Learned estimates of DFT results for materials that may not exist (not first-principles results):

Calculations on hexagonal Pt2B(0001) on top of InSe(0001) [P-6m2] with ML-r2SCAN+rVV10 with HSE06 band edges (remark: this method failed a lab check) yield a φ_Bp of 0.97 eV.
With ML-r2SCAN+rVV10 with HSE06 band edges, we obtain for cubic CoGa(110) on top of tetragonal BaHfN2(001) (remark: this method failed a lab check) a φ_Bp of 0.31 eV.